Machine-learning estimates, not calculations

## h-BN (P63/mmc), Cu on B's site next to Nb on B's site
estimated HSE06 results
binding energy (positive if they attract) (Fermi level at mid-gap): 2.87 eV

## monoclinic HfO2, Ag on the Hf site paired with a C atom occupying an O site
ML-estimated HSE06 results
binding energy (positive if they attract) (Ag_Hf(-1) + C_O(+6) → Ag_Hf–C_O(+5)): 3.08 eV

## monoclinic ZrO2, nearest-neighbor pair of germanium in place of one zirconium atom and copper at a zirconium site
ML-estimated HSE06 results
complex binding energy, Cu_Zr(-2) + Ge_Zr(0) → Cu_Zr–Ge_Zr(-2): 0.52 eV

## silicon, B_Si-Ga_Si complex
surrogate HSE06 results
fixed-charge binding energy for B_Si(-1) + Ga_Si(-1) → B_Si–Ga_Si(-2): -0.45 eV

## zinc-blende GaP, Fe on Ga's site next to Zn on Ga's site
ML-predicted HSE06 results
reaction energy gain for Fe_Ga(0) + Zn_Ga(-1) → Fe_Ga–Zn_Ga(-1): 0.07 eV

## bulk 2H-MoS2, single In atom replacing Mo and the Cu_i defect side by side
ML-estimated HSE06 results
complex binding energy, In_Mo(-2) + Cu_i(+1) → In_Mo–Cu_i(-1): 0.99 eV

## β-Ga2O3, In on Ga's site next to interstitial C
ML-HSE06 results
fixed-charge binding energy for In_Ga(0) + C_i(+1) → In_Ga–C_i(+1): -0.07 eV

## zinc-blende InP (F-43m), first-neighbour pair formed by the B-on-In substitution and an interstitial N atom
ML-predicted HSE06 results
binding energy (positive if they attract) (Fermi level at the conduction band's bottom): 0.69 eV

## rutile GeO2 (P42/mnm), calcium at a germanium site next to a nitrogen atom occupying an oxygen site
ML-estimated HSE06 results
binding energy when E_F lies at the valence band's top: 2.94 eV

## HfZrO4 (Pc), Ga at a Hf site paired with Zn in place of one Zr atom, an ordered alloy
ML-predicted HSE06 results
stabilization energy of the pair in Ga_Hf(-3) + Zn_Zr(-2) → Ga_Hf–Zn_Zr(-5): -0.5 eV

## beta-Si3N4, extra, interstitial Na atom beside Mg at a Si site
surrogate HSE06 results
binding energy in the neutral charge state: 5.69 eV

## θ-Al2O3, Nb-on-Al substitution immediately neighbouring Ge occupying one Al site
estimated HSE06 results
fixed-charge binding energy for Ge_Al(+1) + Nb_Al(+1) → Ge_Al–Nb_Al(+2): -0.42 eV

## alpha-quartz SiO2 (P3221), Sr-on-Si substitution directly beside a vacant Si site
ML-estimated HSE06 results
energy lowering upon pairing, Sr_Si(-2) + v_Si(-1) → Sr_Si–v_Si(-3): 2.51 eV

## C-type Sc2O3, nearest-neighbor pair of substitutional sulfur on the oxygen sublattice and aluminum substituting for scandium
ML-estimated HSE06 results
binding energy (positive if they attract) (Al_Sc(0) + S_O(0) → Al_Sc–S_O(0)): 0.96 eV

## rhombohedral perovskite lanthanum aluminium oxide, pair made of a hafnium substitutional on lanthanum and vanadium in an interstitial position
estimated HSE results
complex binding energy for neutral defects (> 0 is attractive): 1.05 eV

## wurtzite GaN, La_Ga-Si_Ga pair
ML-HSE06 results
binding energy (positive if they attract) (La_Ga(0) + Si_Ga(+1) → La_Ga–Si_Ga(+1)): 0.21 eV

## CuAu-type InGaAs2, Hf_In-Mg_In complex, an ordered alloy
ML-HSE06 results
binding energy (Fermi level at the conduction band's bottom): 0.26 eV

## 4H-SiC (P63mc), Mg on Si's site next to Sn on Si's site
ML-estimated HSE06 results
binding energy (attraction positive) for Mg_Si(-2) + Sn_Si(0) → Mg_Si–Sn_Si(-2): -0.09 eV

## anatase TiO2 (I41/amd), C_O-Cu_i complex
ML-HSE06 results
binding energy (positive if they attract) (between neutral defects): 1.27 eV

## zinc-blende CdTe (F-43m), nearest-neighbor pair of a cadmium interstitial and an Y_Cd substitution
ML-predicted HSE06 results
energy released by the reaction Y_Cd(+1) + Cd_i(0) → Y_Cd–Cd_i(+1): 0.28 eV

## c-In2O3, nearest-neighbour configuration of a single Ge atom replacing In and the Be_i defect
surrogate HSE06 results
pair binding energy at total charge +1: -0.17 eV

## 2H-AlN, Re_Al-Be_i complex
surrogate HSE06 results
binding energy (positive if they attract) (between neutral defects): 1.23 eV

## crystalline InGaZnO4, with Ga and Zn ordered in rows, nearest-neighbor pair of an O_i interstitial and a Zr_Ga substitution
ML-estimated HSE06 results
binding energy when E_F lies at mid-gap: 0.31 eV

## diamond, Be substituting for C next to an extra, interstitial Fe atom
estimated HSE06 results
binding energy for E_F pinned at the conduction band's bottom: 1.6 eV